Ti5Ru6In [No. 71] by ML-DFT (r2SCAN) => T_lum (film thickness 10 nm) 10 %